Predictions of a model fitted to DFT for known or invented materials (not simulated directly)

compound & symmetry & system & theory & remark & result \\
\hline
GeSi4Cl2(10-11) & P3m1, No. 156 & - & ML-r2SCAN+D4 & - & γ_surf 0.9 J m-2 \\
BaPb2O2Te & P21/m, No. 11 & - & ML-HSE06 & - & estimated energy band gap 2.2 eV \\
magnesium titanium zinc oxide (Mg2Ti3Zn4O12) & C2, No. 5 & - & ML-r2SCAN+rVV10 & - & shear modulus G 67 GPa \\
Rb2SrLiAgCl6 & Cc, No. 9 & - & ML-r2SCAN+rVV10 & - & hole effective mass 5 m0 \\
hafnium tungsten nitride (Hf13W6N21) & P-31m, No. 162 & - & ML-r²SCAN & - & incompressibility 280 GPa \\
In2SbP(110) & I-42d, No. 122 & - & ML-r2SCAN+rVV10 & - & ionization potential 5.0 eV \\
mercury strontium sulfide (HgSr2S3) & P63mc, No. 186 & Ag dopant on a Sr site (Ag_Sr) & an ML model of the study of a defect (r2SCAN+rVV10, against HSE06's band edges, with one trapped carrier's self-interaction removed) & further charges may be stable & E_form (mid-gap Fermi level, growth conditions favoring the defect) 0.9 eV \\
manganese & Fm-3m, No. 225 & Mn vacancy migration, path: the easiest & ML-r2SCAN on a learned potential's paths & - & migration barrier 0.7 eV \\
SrMg4Au2 & Cmmm & - & ML-r²SCAN & - & estimated energy band gap 0.0 eV \\
lithium niobium tungsten oxide (LiNbWO6) & P-421m, No. 113 & - & ML-r²SCAN & - & total (electronic + ionic) dielectric constant 88 \\
non-crystalline Ge37Si5Se58 (at.%) & - & - & an ML model of a learned potential & - & density 4.3 g/cc \\
Ta2VMo6 & C2/m & - & ML-r²SCAN & - & ħω_p 6.2 eV \\